Approximate values from a learned model for possibly hypothetical materials.

ML-r2SCAN+U predicts that CoBaFO6 (#5) (remark: without LO-TO splitting) has a highest-frequency Γ mode without LO–TO splitting of 942 cm-1.
ML-r2SCAN+rVV10 predicts that SiAs (Pm) (remark: without LO-TO splitting) has a highest-frequency Γ mode without LO–TO splitting of 513 cm-1.
ML-DFT (r2SCAN) predicts that HfBi3 (Pmmn) (remark: without LO-TO splitting) has a highest-frequency Γ mode without LO–TO splitting of 148 cm-1.
ML-DFT (r2SCAN) predicts that Hg3AlBa2F14 (#1) (remark: without LO-TO splitting) has a highest-frequency Γ mode without LO–TO splitting of 577 cm-1.
ML-DFT (r2SCAN) predicts that CdRb2PH (#11) (remark: without LO-TO splitting) has a highest-frequency Γ mode without LO–TO splitting of 1299 cm-1.
ML-hybrid DFT (HSE06) gives Al3BC (P63mc) (remark: without LO-TO splitting) a highest-frequency Γ mode without LO–TO splitting of 845 cm-1.
ML-r2SCAN+U gives Nb6O11 (#2) (remark: without LO-TO splitting) a highest-frequency Γ mode without LO–TO splitting of 752 cm-1.
ML-r2SCAN0 gives Sc2Mg2Ge5B2O18 (#156) (remark: without LO-TO splitting) a highest-frequency Γ mode without LO–TO splitting of 1105 cm-1.
ML-r2SCANh gives Ca2ZnAs2 (Cmc21) (remark: without LO-TO splitting) a highest-frequency Γ mode without LO–TO splitting of 256 cm-1.
ML-DFT (r2SCAN) gives Zr2SrBaO6 (#44) (remark: without LO-TO splitting) a highest-frequency Γ mode without LO–TO splitting of 774 cm-1.
ML-DFT (r2SCAN) predicts that MgPdBa (#62) (remark: without LO-TO splitting) has a highest-frequency Γ mode without LO–TO splitting of 209 cm-1.
ML-DFT (r2SCAN) predicts that Sr4Cr2Ga2PtO12 (Cmc21) (remark: without LO-TO splitting) has a highest-frequency Γ mode without LO–TO splitting of 779 cm-1.
ML-r2SCAN+rVV10 gives Be3As2 (#206) (remark: without LO-TO splitting) a highest-frequency Γ mode without LO–TO splitting of 584 cm-1.
ML-DFT (r2SCAN) predicts that NiRb3H5 (#63) (remark: without LO-TO splitting) has a highest-frequency Γ mode without LO–TO splitting of 1809 cm-1.
ML-r2SCAN+rVV10 gives Ca(NH3)2Cl2 (Imma) (remark: without LO-TO splitting) a highest-frequency Γ mode without LO–TO splitting of 3664 cm-1.
ML-r2SCAN+rVV10 gives In2TeS4 (#87) (remark: without LO-TO splitting) a highest-frequency Γ mode without LO–TO splitting of 355 cm-1.
ML-r2SCAN+U predicts that AcPO4 (#12) (remark: without LO-TO splitting) has a highest-frequency Γ mode without LO–TO splitting of 1109 cm-1.
ML-DFT (r2SCAN) predicts that Fe2Ni14Ge3Pt3Au3 (#186) (remark: without LO-TO splitting) has a highest-frequency Γ mode without LO–TO splitting of 313 cm-1.
ML-r2SCAN+U predicts that Sr4Ni2O7 (P21/c) (remark: without LO-TO splitting) has a highest-frequency Γ mode without LO–TO splitting of 622 cm-1.
ML-DFT (r2SCAN) predicts that RbLuW2O8 (P2/c) (remark: without LO-TO splitting) has a highest-frequency Γ mode without LO–TO splitting of 951 cm-1.
ML-r2SCAN+rVV10 gives SnFr2As2 (#72) (remark: without LO-TO splitting) a highest-frequency Γ mode without LO–TO splitting of 223 cm-1.
ML-r2SCAN+U predicts that Mo2Ni2La2CaO12 (#15) (remark: without LO-TO splitting) has a highest-frequency Γ mode without LO–TO splitting of 839 cm-1.
ML-r2SCAN+rVV10 gives Mg(CH4N2Se)2(SeCN)2 (#2) (remark: without LO-TO splitting) a highest-frequency Γ mode without LO–TO splitting of 3688 cm-1.
ML-DFT (r2SCAN) predicts that HgSn2Tl (#8) (remark: without LO-TO splitting) has a highest-frequency Γ mode without LO–TO splitting of 137 cm-1.